Estimated by a model fitted to DFT

ML-estimated HSE06 run on polar orthorhombic HfO2, Ca occupying one Hf site as a nearest neighbour of one Al atom in place of a host Hf atom (remark: shallow levels aren't counted) finished: ε(-1/-3) − E_V = 1.79 eV